Machine-learning estimates, not calculations

estimated r2SCAN+rVV10 predicts that the rhombohedral Bi2Te2S(0001)/orthorhombic Ag2BaSnSe4(010) interface has a work of separation of 0.25 J/m².
estimated r2SCAN+rVV10 predicts that the orthorhombic LaRh(010)/cubic carbon(100) interface (remark: this method failed a lab check: work of separation) has a work of separation of 3.49 J/m².
estimated r2SCAN+rVV10 gives the orthorhombic zirconium disilicide (021)/hexagonal carbon(0001) interface a work of separation of 0.35 J/m².
estimated r2SCAN+rVV10 predicts that Im-3m W(110) on P-4m2 Ga2AsP(100) [zincblende (110)] (remark: this method failed a lab check: work of separation) has a work of separation of 3.02 J/m².
estimated r2SCAN+rVV10 gives the cubic FeNi3(110)/orthorhombic CsCuO(110) interface (remark: this method failed a lab check: work of separation) a work of separation of 0.47 J/m².
estimated r2SCAN+rVV10 predicts that the cubic YRh2(110)/hexagonal titanium diboride (10-11) interface has a work of separation of 3.92 J/m².
estimated r2SCAN+rVV10 predicts that P4/mmm CuAu(001) on I4/mcm Zr2Si(001) has a work of separation of 3.88 J/m².
estimated r2SCAN+rVV10 predicts that the scandium(0001)–lead fluoride (111) interface (remark: this method failed a lab check: a work of adhesion's change between two substrates) has a work of separation of 3.16 J/m².
estimated r2SCAN+rVV10 predicts that the orthorhombic lead bromide (001)/monoclinic Zn3Mo2O9(001) interface has a work of separation of 0.44 J/m².
estimated r2SCAN+rVV10 predicts that the tetragonal barium ditelluride (101)/cubic barium oxide (100) interface has a work of separation of 0.56 J/m².
estimated r2SCAN+rVV10 gives P63/mmc MoTe2(0001) on P-3m1 CaZn2As2(0001) a work of separation of 0.41 J/m².
estimated r2SCAN+rVV10 predicts that the cubic SrMg(100)/cubic lanthanum aluminate (110) interface (remark: this method failed a lab check: work of separation) has a work of separation of 1.1 J/m².